Within ML-DFT-r2SCAN, amorphous 45.9TeO₂-16.6Nb₂O₅-26.8SnO₂-10.8In₂O₃ (mol%) (remark: a learned potential made the glass) is found to have a static dielectric constant ε_0 of 18.7.

amorphous Hf45Ni42Mg13 oxide was studied in ML-r2SCAN+rVV10 (remark: a learned potential made the glass), where its E-modulus equals 133 GPa.

Within ML-HSE06 on a learned potential's paths, Cuᵢ migration in CuAlO₂ (copper aluminum oxide) [R3̄m] (ion charge: 1, path: the easiest) is found to have a migration barrier of 0.20 eV.

amorphous 81.7SiO₂-16Al₂O₃-2.4Sc₂O₃ (mol%) was studied in ML-DFT-HSE06 (remark: a learned potential made the glass), where its predicted band gap including tail states equals 5.83 eV.